{"formula": "cubic Sn6NiCo3B8", "sg": "Fm-3m, cubic", "xc": "ML-r²SCAN", "remark": "without LO-TO splitting", "top zone-centre optical mode [cm-1]": 807}